Machine-learning estimates, not calculations

Task: estimate the ML-predicted HSE result for a defect pair of an interstitial Na atom and substitutional Bi (Na_i–Bi_Si) in Si-I.
Answer: pairing energy (energy cost of separating the pair) for neutral defects 0.18 eV

Task: estimate the ML-predicted HSE result for N on O's site next to interstitial O in monoclinic ZrO2 [P21/c].
Answer: pairing energy (energy cost of separating the pair) for neutral defects 1.33 eV

Task: estimate the ML-estimated HSE result for a defect pair of an interstitial Cl atom and a Sc dopant on a Zn site (Cl_i–Sc_Zn) in wurtzite ZnO [#186].
Answer: pairing energy (energy cost of separating the pair) for (Sc_Zn-Cl_i)•• from Sc_Zn• + Cl_i• -0.41 eV

Q: What does surrogate r²SCAN give for diffusion of Hf-site P via Hf vacancies in monoclinic HfO2 (q=-3)?
A: The migration barrier is 4.98 eV.